Machine-learning estimates for materials that may not exist (not calculations).

According to ML-r²SCAN+rVV10 on a learned potential's paths, migration of the magnesium vacancy in orthorhombic ordered Mg0.5Zn0.5Te [#26] (ion charge: 2, path: the easiest) has a migration barrier E_m of 0.78 eV.
At the ML-HSE06 on a learned potential's paths level, migration of the copper vacancy in triclinic CuMoO4 [#2] (ion charge: 2, path: the easiest) shows a migration barrier E_m of 1.25 eV.
At the ML-HSE06 on a learned potential's paths level, migration of the barium vacancy in monoclinic Ba3Al3NbSi2O14 [#8] (ion charge: 2, path: the easiest) shows a migration barrier E_m of 1.64 eV.
According to ML-r²SCAN+rVV10 on a learned potential's paths, migration of the selenium vacancy in monoclinic TiSe3 [#11] (path: the easiest) has a migration barrier E_m of 0.97 eV.